Surrogate-model predictions

monoclinic HfO2 (P21/c), nearest-neighbor pair of an Y atom occupying a Hf site and Li on the Hf site by ML-HSE06 → binding energy, neutral complex from neutral partners 1.2 eV